Please note that all values here are machine-learned estimates of the indicated method's results, not actual calculations or measurements. Some random noise has been added.

In ML-r2SCAN+rVV10, the separation energy per unit area (after relaxation, impurity kept on the side that minimizes the energy) associated with the Sn(100)/MoN(0001) junction incorporating 7.0 atoms/nm² of N (remark: this method has passed no lab check, and failed one on pairs that react) is 0.9 J m⁻².
For W<sub>2</sub>B(101) coated with AgMg(110), with B at a coverage of 0.81 ML at the boundary (remark: this method has passed no lab check, and failed one on pairs that react), the work of separation (relaxed, with the impurity staying on whichever surface gives the lower energy) at the ML-r2SCAN+rVV10 level of theory is 2.60 J m⁻².
The short answer is that the ML-r2SCAN+rVV10 film-substrate work of separation (including relaxation, with the impurity remaining on the surface where it is more stable) for a layer of Tl(0001) on a substrate of W<sub>2</sub>C(111) with 8.2e14 H atoms per square centimetre sandwiched between them (remark: this method has passed no lab check, and failed one on pairs that react) is about 1.1 J m⁻².
The ML-DFT-r2SCAN relaxed film-substrate work of separation for an overlayer of Cu(001) on rock salt-structured TaN(110) with an amount of B equivalent to 1/3 ML at the buried interface (remark: not checked against measurements) is 3.34 J m⁻².
ML-r2SCAN+rVV10 relaxed separation energy per unit area for Hf-terminated SrHfO<sub>3</sub>(101) covered first with 7.5 atoms of P per square nanometre and then with CuPd(110) (remark: this method failed a lab check: a work of adhesion's change between two substrates): 0.9 J m⁻².
For ThO<sub>2</sub>(111) covered first with 5.8 atoms/nm² of O and then with Bi(0001) (remark: not checked against measurements), ML-DFT-r2SCAN gives the relaxed work of separation (cost per unit area of detaching the film, with the impurity on the more favourable face) as 0.7 J m⁻².
With ML-r2SCAN+rVV10, the relaxed film-substrate work of separation for Tl(0001) on W<sub>2</sub>C(111) with 8.2 F atoms per square nanometre trapped beneath the film (remark: this method has passed no lab check, and failed one on pairs that react) is 1.11 J m⁻².
The ML-r2SCAN+rVV10 functional places the relaxed work of separation for the interface between Zn(0001) and B-terminated W<sub>2</sub>B(001) containing 6.5 atoms/nm² of S (remark: this method has passed no lab check, and failed one on pairs that react) at about 0.7 J m⁻².
For a system consisting of Pb(001) deposited over O at 9.7 atoms per nm² on NiSi(111) (remark: not checked against measurements), the ML-DFT-r2SCAN relaxed work of separation (impurity left on the energetically preferred surface) is about 0.1 J m⁻².
